These calculated values have been blurred a little, so none is exact

compound	space group	case	method	remark	result
4H-SiC	P6₃mc, hexagonal	(As(Si)–Be(Si)) defect complex	approximate hybrid DFT (HSE06)	-	binding energy E_b for neutral defects (positive means attraction) 3.1 eV
zinc-blende GaAs	F-43m	Cu on Ga's site next to interstitial H	approximate hybrid DFT (HSE06)	-	binding energy E_b for Cu(Ga)′ + Hᵢ• ⇌ (Cu(Ga)–Hᵢ)× (positive means attraction) 0.86 eV
monoclinic ZrO2	P21/c	C on O's site next to interstitial H	approximate hybrid DFT (HSE06)	-	binding energy E_b for neutral defects (positive means attraction) 3.43 eV
α-Al₂O₃	-	(Vac(Al)–Vac(O)) defect complex	approximate hybrid DFT (HSE06)	v_Al can rearrange into a lower defect	binding energy E_b for Vac(Al)′′′ + Vac(O)•• ⇌ (Vac(Al)–Vac(O))′ (positive means attraction) 3.37 eV
HfO2	Pca21	C on O's site next to Zr on Hf's site	approximate hybrid DFT (HSE06)	-	binding energy E_b for C(O)′′ + Zr(Hf)× ⇌ (C(O)–Zr(Hf))′′ (positive means attraction) -0.17 eV
GaN	-	(Fe(Ga)–Sc(Ga)) defect complex	approximate hybrid DFT (HSE06)	-	binding energy E_b for Fermi level in the middle of the gap (positive means attraction) -0.01 eV
α-quartz SiO₂	-	(Zr(Si)–Kᵢ) defect complex	approximate hybrid DFT (HSE06)	the host may rearrange around Zr_Si–K_i(-1); Zr_Si–K_i(-1) may not be converged; the host may rearrange around K_i(-1)	binding energy E_b for Fermi level at the conduction band minimum (positive means attraction) -0.03 eV
diamond cubic Si	Fd-3m	Te on Si's site next to interstitial F	approximate hybrid DFT (HSE06)	-	binding energy E_b for Fermi level at the conduction band minimum (positive means attraction) 0.76 eV